Approximate values: calculated results with some random noise added.

Density functional theory with approximate r2SCAN with HSE06 band edges puts the electron barrier for Nb3Pt on Si(001) (remark: this method failed its lab check) at 0.47 eV.
Applied to the Al<sub>Zr</sub>–W<sub>Hf</sub> complex in HZO (Pc, no. 7, ordered alloy), approximate DFT-r2SCAN gives the binding energy (positive if they attract) (Al_Zr(-1) + W_Hf(-2) → Al_Zr–W_Hf(-3)) as about 0.3 eV.
With exchange and correlation described by approximate DFT-HSE06, the binding energy (positive if they attract) (Fermi level at mid-gap) for the Cl<sub>S</sub>–Ti<sub>Mo</sub> complex in 2H-molybdenum disulphide is about 1.03 eV.
The approximate r2SCAN+rVV10 with HSE06 band edges data give the electron barrier for orthorhombic BaBr<sub>2</sub> (100) with a cubic MgAu (100) overlayer (remark: this method failed a lab check: a barrier's change between two metals on one substrate) as 1.95 eV.
If approximate DFT-r2SCAN is used for the V<sub>Se</sub>–H<sub>i</sub> complex in zinc selenide, the resulting binding energy (positive if they attract) (v_Se(0) + H_i(-1) → v_Se–H_i(-1)) is 1.71 eV.
We consider the Cl<sub>O</sub>–Ge<sub>Zr</sub> complex in baddeleyite (zirconium dioxide), for which the approximate DFT-HSE06 binding energy (positive if they attract) (between neutral defects) is 1.64 eV.
If approximate DFT-r2SCAN is used for interstitial Br diffusion in bixbyite indium(III) oxide (Ia-3, no. 206, charge state +1), the resulting migration barrier (in all three dimensions) is about 1.12 eV.
With the approximate DFT-HSE06 functional, the conduction band offset (GaAs less Ge) for the GaAs/Ge(001) heterointerface works out to -0.14 eV.
For In on Sn's site next to Sb on Sn's site in rutile SnO2 (P42/mnm), the approximate PBE0 transition level above valence band (+1/0) is about 1.01 eV.
Q: What is the approximate HSE06 + spin-orbit coupling segregation energy from the bulk for the antimony impurity occupying silicon site 1 in plane 5, surrounded by 4 Si, at an amorphous Ti<sub>0.50</sub>Si<sub>0.50</sub> contact on silicon (sample 14)? A: -0.1 eV.
The binding energy (positive if they attract) (between neutral defects) that approximate DFT-HSE06 assigns to P on C's site next to Si on C's site in C (Fd-3m) is -1.30 eV.
